Properties predicted by machine learning for possibly hypothetical materials

According to an ML model of a learned potential, a-Si$_{32.5}$Ti$_{3.6}$O$_{47.3}$N$_{16.6}$ has a density of 2.56 g/cm^3.
At the ML-r²SCAN with HSE06 band edges level, the ZrIr$_{2}$/Ge(100) interface (remark: this method failed a lab check) shows a Φ$_{Bn}$ of 0.43 eV.
At the ML-HSE06 level, GeTaO2 (space group P63/mmc) shows a predicted band gap E$_{g}$ of 0.00 eV.
According to ML-r²SCAN+U, C$_{12}$H$_{44}$Cl$_{12}$In$_{2}$N$_{6}$O$_{4}$ (space group P$\bar{1}$, triclinic) (temperature: 300 K) has a k$_{L}$ (no isotope scattering) of 0.97 W/(m·K).
At the ML-r2SCAN level, a Mo$_{3}$Ru/SiO$_{2}$ gate stack (remark: a learned potential made the glass) shows an unrelaxed work of separation of 1.61 J m-2.
At the ML-r²SCAN+rVV10 level, DyAl$_{2}$PBr$_{6}$ (space group P2/c, monoclinic) (remark: 4f levels left out) shows a predicted band gap E$_{g}$ of 3.09 eV.
At the ML-r²SCAN+rVV10 level, a VN(100) [Fm$\bar{3}$m]/Mo$_{2}$S$_{3}$(20$\bar{1}$) [C2/m] stack (remark: this method failed a lab check) shows an interface separation energy of 0.94 J m-2.
According to ML-r²SCAN with HSE06 band edges, an O interstitial in Li$_{5}$PaO$_{5}$ (space group C2/m, monoclinic) (remark: further charges may be stable) has a (1+/0) charge transition level above the VBM of 0.72 eV.